Surrogate-model predictions

wurtzite GaN, Sn_Ga substitutional defect immediately neighbouring Li at a site normally held by Ga; ML-predicted HSE06; energy released by the reaction Li_Ga(-2) + Sn_Ga(+1) → Li_Ga–Sn_Ga(-1) 1.01 eV
MgO in Fm-3m, interstitial H atom as a nearest neighbour of Sn substituting for Mg; ML-estimated HSE06; binding energy (positive if they attract) (Fermi level at the valence band's top) -0.87 eV